Estimates, from a fitted model

Columns: ML-estimated average volume per atom [Å³]; ML-estimated melting point [K]; ML-estimated bulk modulus K [GPa]; ML-estimated energy of formation [eV/at.]; ML-estimated heat conductivity [W/(m K)]
Fe0.95Ag0.05: 12.23, 1591, 151, 0.06, 56
TlI3: 41.3, 487, 10.3, -0.34, 0.44
Na3Sb2N2O6F7: 13.79, 613, 26.3, -1.75, 1.3
ZnGe6SnH24Se12N6 (P-1): 15.69, 584, 15.2, -0.25, 1.3
RbNiO3: 15.83, 1007, 38.2, -1.08, 3.4
Ca3LaGa4O12: 13.09, 1808, 121, -2.80, 2.9
K3BSe3: 30.9, 805, 14.6, -1.07, 1.0
Li2Be3Sr2F12 (P213): 11.75, 986, 53, -3.72, 2.0
Hf9BRu4: 18.13, 1980, 163, -0.55, 6.1
Ni5C2: 9.52, 1335, 214, 0.06, 21
TlH12C4Cl4N5: 12.50, 427, 11.8, -0.27, 1.2
Te3C2: 26.4, 617, 15.6, 0.58, 2.8
H8C4SeCl6O: 15.35, 303, 8.5, -0.35, 1.2
CuLaP2S6: 21.7, 1209, 40.4, -0.98, 1.3
N2ONd2: 15.46, 1829, 130, -2.16, 2.8
TmGaAsPd3: 16.84, 1408, 129, -0.86, 14
NaCa6V0.01Ti0.99Si4O18: 12.92, 1704, 98, -3.28, 2.6
BePH8C3O6F: 9.52, 499, 18.0, -1.25, 1.5
Li4HfO4: 10.26, 1725, 90, -2.76, 4.0
Dy3Re0.99N0.01O7: 13.02, 2162, 158, -3.25, 2.3
BaSr2Ge3S9: 25.0, 1211, 37.1, -1.32, 0.8
Sr6Ca6Hf3Si5O20: 14.84, 2062, 104, -3.18, 1.8
Rb2HgBr4: 37.5, 648, 11.2, -1.43, 0.48
BePdAs: 13.81, 1189, 127, -0.37, 14
LiSeIO3 (C2/m): 17.50, 701, 25.7, -1.15, 1.2
AsWOF9 (P21/c): 15.06, 378, 12.4, -2.38, 1.1
LiNbHO2: 9.16, 1350, 114, -1.99, 10
KHgIr2Br9: 30.2, 638, 15.8, -0.71, 0.53
Ag4Bi3O36N13: 13.49, 541, 27.6, -0.36, 0.9
AgBaNdSe3: 27.5, 1499, 46.7, -1.75, 1.0
BaPdPt: 21.4, 1676, 94, -0.73, 14
La0.5Sr0.5Fe0.78Ni0.22O3: 11.91, 1687, 144, -2.52, 3.6